Estimated by a model fitted to DFT

{"compound": "4H-SiC", "system": "Be-Nb pair (Be(C)–Nb(C))", "method": "ML-predicted HSE06", "remark": "shallow levels aren't counted", "charge-state transition level (+1/+2) under the CBM [eV]": 2.97}
{"compound": "α-Al₂O₃", "space_group": "No. 167", "system": "Nb-O pair (Nb(Al)–Oᵢ)", "method": "ML-estimated HSE06", "remark": "shallow levels aren't counted", "charge-state transition level (0/+2) referenced to the VBM [eV]": 2.81}
{"compound": "beta-Ga2O3", "space_group": "C2/m", "system": "C on O's site next to Ga on O's site", "method": "ML-estimated HSE06", "pairing energy (> 0 is attractive) for neutral defects [eV]": 2.01}
{"compound": "c-In₂O₃", "system": "K-N pair (K(In)–N(O))", "method": "estimated HSE06", "remark": "shallow levels aren't counted", "donor ionization energy (0/+1) [eV]": 0.39}
{"compound": "monoclinic ZrO₂", "system": "Cd-vacancy pair (Cd(Zr)–Va(Zr))", "method": "ML-predicted HSE06", "remark": "shallow levels aren't counted", "charge-state transition level (-4/-2) under the CBM [eV]": 2.86}
{"compound": "β-Si₃N₄", "system": "diffusion of N-site C via N vacancies, neutral", "method": "surrogate HSE06", "migration barrier [eV]": 5.06}
{"compound": "wurtzite GaN", "space_group": "No. 186", "system": "Ti-Be pair (Ti(Ga)–Beᵢ)", "method": "estimated HSE06", "remark": "shallow levels aren't counted", "charge-state transition level (+2/+3) under the CBM [eV]": 1.55}
{"compound": "o-HfO₂", "space_group": "No. 29", "system": "Ag-C pair (Ag(Hf)–Cᵢ)", "method": "ML-predicted HSE06", "remark": "shallow levels aren't counted", "charge-state transition level (-3/-1) referenced to the VBM [eV]": 3.86}
{"compound": "ordered Hf₀.₅Zr₀.₅O₂", "space_group": "No. 7", "system": "Ga-Mn pair (Ga(Zr)–Mn(Hf)), an ordered alloy", "method": "ML-predicted HSE06", "remark": "shallow levels aren't counted", "charge-state transition level (-1/0) under the CBM [eV]": 4.32}
{"compound": "wurtzite AlN", "system": "Cd-Ti pair (Cd(Al)–Ti(Al))", "method": "ML-estimated HSE06", "pairing energy (> 0 is attractive) for neutral defects [eV]": 3.35}
{"compound": "diamond cubic Si", "space_group": "Fd-3m", "system": "Pt on Si's site next to interstitial vanadium (V, which isn't a vacancy)", "method": "ML-HSE06", "pairing energy (> 0 is attractive) for neutral defects [eV]": 1.6}